Rough figures, taken from calculations and perturbed at random.

Approximate r2SCAN+rVV10 | monolayer HfSe2 on Au(100) | unrelaxed work of separation | 0.60 J/m²
Turning to a Mg (10-10) contact to ML BiOI, the approximate r2SCAN+rVV10 unrelaxed work of separation amounts to 0.20 J/m².
With exchange and correlation described by approximate DFT (r2SCAN), the unrelaxed work of separation for a crystalline MoAlN2 gate electrode on ZrO2, with 2 O/nm² at the interface (remark: a learned potential made the glass) is 4.5 J/m².
Entry for a crystalline ScTa gate electrode on ZrO2, with 4.5 O/nm² at the interface (remark: a learned potential made the glass): approximate DFT (r2SCAN) unrelaxed work of separation = 4.3 J/m².
Within approximate r2SCAN+rVV10, the unrelaxed work of separation for a Sn (100) contact to ML MoTe2 comes to about 0.6 J/m².
Within approximate DFT (r2SCAN), the unrelaxed work of separation for largely disordered Al3Ta on amorphous HfO2 with 7 O/nm² between them (remark: a learned potential made the glass) comes to 2.6 J/m².
The approximate DFT (r2SCAN) unrelaxed work of separation for a largely disordered CaNb gate electrode on HfO2 (remark: a learned potential made the glass) is 3.51 J/m².
The unrelaxed work of separation obtained with approximate r2SCAN+rVV10 for monolayer HfSe2 on Pt(110) is 0.98 J/m².
Within approximate DFT (r2SCAN), the unrelaxed work of separation for a CoOs gate electrode on HfO2 (remark: a learned potential made the glass) comes to about 2.20 J/m².
What does approximate r2SCAN+rVV10 give for the unrelaxed work of separation of a Sn (101) contact to ML ZrS2? about 0.2 J/m².
At the approximate DFT (r2SCAN) level, the unrelaxed work of separation for a Zn3Al gate electrode on Al2O3 (remark: a learned potential made the glass) is about 0.56 J/m².
This section concerns RuTi on amorphous HfSiO4 (remark: a learned potential made the glass), whose unrelaxed work of separation in approximate DFT (r2SCAN) is about 2.23 J/m².
The approximate DFT (r2SCAN) functional places the unrelaxed work of separation for crystalline Nb on amorphous HfO2 with 2 O/nm² between them (remark: a learned potential made the glass) at about 2.59 J/m².
Note that the approximate DFT (r2SCAN) unrelaxed work of separation for a NbZr gate electrode on Al2O3 (remark: a learned potential made the glass) is about 3.40 J/m².
In approximate DFT (r2SCAN), the unrelaxed work of separation associated with a crystalline Ti3W gate electrode on Al2O3, with 4.5 O/nm² at the interface (remark: a learned potential made the glass) is about 2.97 J/m².
